Machine-learning estimates, not calculations

ML-estimated r2SCAN+rVV10 gives a cubic Na₂S(111)/trigonal BaMg₂As₂(0001) stack a work of separation of 0.98 J/m^2.
ML-estimated r2SCAN+rVV10 gives an orthorhombic Rh₂S₃(010)/cubic FeSi(110) stack a work of separation of 3.18 J/m^2.
ML-estimated r2SCAN+rVV10 predicts that a cubic Fe(110)/orthorhombic Hf₃AlN(001) stack has a work of separation of 3.93 J/m^2.
ML-estimated r2SCAN+rVV10 predicts that I4/mmm SrGa4(112) on I4/mmm NbPd3(001) has a work of separation of 2.98 J/m^2.
ML-estimated r2SCAN+rVV10 predicts that a rhombohedral Ni₃C(011̄2)/hexagonal Cr₂AlC(0001) stack has a work of separation of 4.8 J/m^2.
ML-estimated r2SCAN+rVV10 gives a hexagonal Re(101̄1)/tetragonal Co₂B(101) stack a work of separation of 5.11 J/m^2.
ML-estimated r2SCAN+rVV10 predicts that an orthorhombic WTe₂(001)/tetragonal V₃B₂(100) stack has a work of separation of 1.58 J/m^2.
ML-estimated r2SCAN+rVV10 gives a cubic Nb₃Sn(111)/cubic AcH₂(111) stack a work of separation of 2.22 J/m^2.
ML-estimated r2SCAN+rVV10 gives a cubic Sc₃InN(110)/cubic TmIn₃(100) stack a work of separation of 2.14 J/m^2.
ML-estimated r2SCAN+rVV10 predicts that a cubic ThTe(111)/tetragonal CuAl₂(101) stack has a work of separation of 2.24 J/m^2.
ML-estimated r2SCAN+rVV10 predicts that an orthorhombic Ti₃B₄(001)/orthorhombic NiSi(011) stack has a work of separation of 3.54 J/m^2.
ML-estimated r2SCAN+rVV10 gives a tetragonal CuAl₂(211)/tetragonal Ni₃P(100) stack a work of separation of 3.53 J/m^2.